Q: What does an ML model of a dielectric-dependent hybrid + spin-orbit coupling give for the β-AlIn0.5Ga0.5O3/β-(Al0.25Ga0.75)2O3 interface grown on β-Al0.75Ga1.25O3(001) (remark: this method failed a lab check)?
A: The conduction band offset Ec(β-Al0.5Ga1.5O3) − Ec(β-AlIn0.5Ga0.5O3) is 0.35 eV.

Q: What does an ML model of a dielectric-dependent hybrid + spin-orbit coupling give for the AgNbO3/KTa0.25Nb0.75O3 interface grown on Ba0.5Ca0.5Hf0.75Ge0.25O3(001) (remark: this method failed a lab check)?
A: The conduction band offset Ec(KTa0.25Nb0.75O3) − Ec(AgNbO3) is 0.12 eV.

Task: estimate the ML model of a dielectric-dependent hybrid + spin-orbit coupling result for the La0.5Y0.5Al0.75In0.25O3/CaSnO3 interface grown on SrZr0.25Ti0.75O3(001) (remark: this method failed a lab check).
Answer: conduction band offset Ec(CaSnO3) − Ec(La0.5Y0.5Al0.75In0.25O3) -2.42 eV

Task: estimate the ML model of a dielectric-dependent hybrid + spin-orbit coupling result for the β-Ga2O3/β-(Al0.75Ga0.25)2O3 interface grown on β-Al0.75In0.5Ga0.75O3(010) (remark: this method failed a lab check).
Answer: conduction band offset Ec(β-Al1.5Ga0.5O3) − Ec(β-Ga2O3) 1.39 eV

Task: estimate the ML model of a dielectric-dependent hybrid + spin-orbit coupling result for Sr0.5Pb0.5Sn0.5Ti0.5O3/K0.5Na0.5SbO3 on SrTiO3(001) (remark: this method failed a lab check).
Answer: conduction band offset Ec(K0.5Na0.5SbO3) − Ec(Sr0.5Pb0.5Sn0.5Ti0.5O3) -2.75 eV

Q: What does an ML model of a dielectric-dependent hybrid + spin-orbit coupling give for the Ca0.5Pb0.5Zr0.75Sn0.25O3/PbZrO3 interface grown on Ba0.5Ca0.5ZrO3(001) (remark: this method failed a lab check)?
A: The conduction band offset Ec(PbZrO3) − Ec(Ca0.5Pb0.5Zr0.75Sn0.25O3) is -1.05 eV.

Q: What does an ML model of a dielectric-dependent hybrid + spin-orbit coupling give for SrZrO3/LaGaO3 on KTaO3(001) (remark: this method failed a lab check)?
A: The conduction band offset Ec(LaGaO3) − Ec(SrZrO3) is 0.07 eV.

Q: What does an ML model of a dielectric-dependent hybrid + spin-orbit coupling give for β-Al0.75In0.25GaO3/β-Al1.5Ga0.5O3 on β-Al1.25Ga0.75O3(010) (remark: this method failed a lab check)?
A: The conduction band offset Ec(β-Al1.5Ga0.5O3) − Ec(β-Al0.75In0.25GaO3) is 1.11 eV.

Task: estimate the ML model of a dielectric-dependent hybrid + spin-orbit coupling result for the β-Al1.25In0.25Ga0.5O3/β-(Al0.75In0.25)2O3 interface grown on β-Al0.5In0.25Ga1.25O3(001) (remark: this method failed a lab check).
Answer: conduction band offset Ec(β-Al1.5In0.5O3) − Ec(β-Al1.25In0.25Ga0.5O3) 0.16 eV

Q: What does an ML model of a dielectric-dependent hybrid + spin-orbit coupling give for the La0.5Y0.5Al0.5In0.5O3/La0.5Bi0.5AlO3 interface grown on CaTiO3(001) (remark: this method failed a lab check)?
A: The conduction band offset Ec(La0.5Bi0.5AlO3) − Ec(La0.5Y0.5Al0.5In0.5O3) is -1.79 eV.

Task: estimate the ML model of a dielectric-dependent hybrid + spin-orbit coupling result for the KTaO3/BiAl0.5Ga0.5O3 interface grown on LaAlO3(001) (remark: this method failed a lab check).
Answer: conduction band offset Ec(BiAl0.5Ga0.5O3) − Ec(KTaO3) 0.41 eV

Task: estimate the ML model of a dielectric-dependent hybrid + spin-orbit coupling result for SrTiO3/La0.5Y0.5ScO3 on PbSnO3(001) (remark: this method failed a lab check).
Answer: conduction band offset Ec(La0.5Y0.5ScO3) − Ec(SrTiO3) 2.51 eV

Q: What does an ML model of a dielectric-dependent hybrid + spin-orbit coupling give for the β-Al0.25In0.5Ga1.25O3/β-AlIn0.25Ga0.75O3 interface grown on β-AlIn0.25Ga0.75O3(−201) (remark: this method failed a lab check)?
A: The conduction band offset Ec(β-AlIn0.25Ga0.75O3) − Ec(β-Al0.25In0.5Ga1.25O3) is 0.67 eV.

Q: What does an ML model of a dielectric-dependent hybrid + spin-orbit coupling give for the Ba0.5Ca0.5HfO3/Sr0.5Pb0.5SnO3 interface grown on LaGaO3(001) (remark: this method failed a lab check)?
A: The conduction band offset Ec(Sr0.5Pb0.5SnO3) − Ec(Ba0.5Ca0.5HfO3) is -1.67 eV.

Task: estimate the ML model of a dielectric-dependent hybrid + spin-orbit coupling result for LaY0.75In0.25O3/LaAlO3 on NdGaO3(001) (remark: this method failed a lab check).
Answer: conduction band offset Ec(LaAlO3) − Ec(LaY0.75In0.25O3) -1.00 eV

Q: What does an ML model of a dielectric-dependent hybrid + spin-orbit coupling give for the PbSnO3/AgNbO3 interface grown on LaGa0.25Sc0.75O3(001) (remark: this method failed a lab check)?
A: The conduction band offset Ec(AgNbO3) − Ec(PbSnO3) is -0.62 eV.

Q: What does an ML model of a dielectric-dependent hybrid + spin-orbit coupling give for the β-Ga2O3/β-AlGaO3 interface grown on β-In0.25Ga1.75O3(010) (remark: this method failed a lab check)?
A: The conduction band offset Ec(β-AlGaO3) − Ec(β-Ga2O3) is 1.02 eV.

Q: What does an ML model of a dielectric-dependent hybrid + spin-orbit coupling give for the Ca0.5Pb0.5Zr0.5Hf0.5O3/KNbO3 interface grown on K0.5Ag0.5TaO3(001) (remark: this method failed a lab check)?
A: The conduction band offset Ec(KNbO3) − Ec(Ca0.5Pb0.5Zr0.5Hf0.5O3) is -2.54 eV.

Task: estimate the ML model of a dielectric-dependent hybrid + spin-orbit coupling result for the Ca0.5Pb0.5HfO3/Sr0.5Pb0.5TiO3 interface grown on LaScO3(001) (remark: this method failed a lab check).
Answer: conduction band offset Ec(Sr0.5Pb0.5TiO3) − Ec(Ca0.5Pb0.5HfO3) -1.87 eV

Task: estimate the ML model of a dielectric-dependent hybrid + spin-orbit coupling result for the AgTaO3/BaTi0.25Ge0.75O3 interface grown on SrTiO3(001) (remark: this method failed a lab check).
Answer: conduction band offset Ec(BaTi0.25Ge0.75O3) − Ec(AgTaO3) -0.34 eV

Q: What does an ML model of a dielectric-dependent hybrid + spin-orbit coupling give for the β-(Al0.375Ga0.625)2O3/β-Al1.25In0.5Ga0.25O3 interface grown on β-Al0.75In0.25GaO3(010) (remark: this method failed a lab check)?
A: The conduction band offset Ec(β-Al1.25In0.5Ga0.25O3) − Ec(β-Al0.75Ga1.25O3) is -0.38 eV.

Q: What does an ML model of a dielectric-dependent hybrid + spin-orbit coupling give for the AgNbO3/BiLuO3 interface grown on SrTiO3(001) (remark: this method failed a lab check)?
A: The conduction band offset Ec(BiLuO3) − Ec(AgNbO3) is 1.75 eV.

Task: estimate the ML model of a dielectric-dependent hybrid + spin-orbit coupling result for the CaHfO3/La0.5Y0.5ScO3 interface grown on SrTiO3(001) (remark: this method failed a lab check).
Answer: conduction band offset Ec(La0.5Y0.5ScO3) − Ec(CaHfO3) 0.15 eV

Task: estimate the ML model of a dielectric-dependent hybrid + spin-orbit coupling result for the β-AlGaO3/β-Al0.75In0.5Ga0.75O3 interface grown on β-Al0.5Ga1.5O3(−201) (remark: this method failed a lab check).
Answer: conduction band offset Ec(β-Al0.75In0.5Ga0.75O3) − Ec(β-AlGaO3) -0.74 eV